# Predictions of a model fitted to DFT

crystalline V<sub>3</sub>Mo/amorphous Al<sub>2</sub>O<sub>3</sub> stack / ML-DFT-r2SCAN (remark: a learned potential made the glass; this method failed a lab check) / effective work function 4.02 eV
crystalline ReC/amorphous HfO<sub>2</sub> stack, with 7 interfacial O atoms per nm² / ML-DFT-r2SCAN (remark: a learned potential made the glass; this method failed a lab check) / effective work function 4.68 eV
crystalline Mo3VN4 on amorphous ZrO2 with 7 O/nm² between them / ML-DFT-r2SCAN (remark: a learned potential made the glass; this method failed a lab check) / effective work function 5.28 eV
largely disordered AuSr on amorphous HfO2 / ML-DFT-r2SCAN (remark: a learned potential made the glass; this method failed a lab check) / effective work function 3.37 eV
Ir<sub>3</sub>W/amorphous HfSiO<sub>4</sub> stack / ML-DFT-r2SCAN (remark: a learned potential made the glass; this method failed a lab check) / effective work function 4.87 eV
Ba<sub>3</sub>Rh/amorphous ZrO<sub>2</sub> stack, with 4.5 interfacial O atoms per nm² / ML-DFT-r2SCAN (remark: a learned potential made the glass; this method failed a lab check) / effective work function 3.46 eV
largely disordered VY/amorphous Al<sub>2</sub>O<sub>3</sub> stack, with 4.5 interfacial O atoms per nm² / ML-DFT-r2SCAN (remark: a learned potential made the glass; this method failed a lab check) / effective work function 3.12 eV
Os3Lu on amorphous Al2O3 with 4.5 O/nm² between them / ML-DFT-r2SCAN (remark: a learned potential made the glass; this method failed a lab check) / effective work function 4.13 eV
largely disordered PtAl/amorphous Al<sub>2</sub>O<sub>3</sub> stack, with 2 interfacial O atoms per nm² / ML-DFT-r2SCAN (remark: a learned potential made the glass; this method failed a lab check) / effective work function 4.43 eV
crystalline Ru3Ti on amorphous HfO2 / ML-DFT-r2SCAN (remark: a learned potential made the glass; this method failed a lab check) / effective work function 4.26 eV
crystalline Mo<sub>3</sub>ScC<sub>4</sub>/amorphous HfO<sub>2</sub> stack / ML-DFT-r2SCAN (remark: a learned potential made the glass; this method failed a lab check) / effective work function 4.07 eV
crystalline Al<sub>3</sub>V/amorphous HfSiO<sub>4</sub> stack / ML-DFT-r2SCAN (remark: a learned potential made the glass; this method failed a lab check) / effective work function 3.96 eV
crystalline Ta<sub>3</sub>ZrC<sub>4</sub>/amorphous ZrO<sub>2</sub> stack / ML-DFT-r2SCAN (remark: a learned potential made the glass; this method failed a lab check) / effective work function 3.86 eV
AlSr/amorphous HfO<sub>2</sub> stack, with 2 interfacial O atoms per nm² / ML-DFT-r2SCAN (remark: a learned potential made the glass; this method failed a lab check) / effective work function 3.31 eV
VLa on amorphous ZrO2 / ML-DFT-r2SCAN (remark: a learned potential made the glass; this method failed a lab check) / effective work function 3.57 eV
Ru<sub>3</sub>Ca/amorphous HfO<sub>2</sub> stack / ML-DFT-r2SCAN (remark: a learned potential made the glass; this method failed a lab check) / effective work function 3.38 eV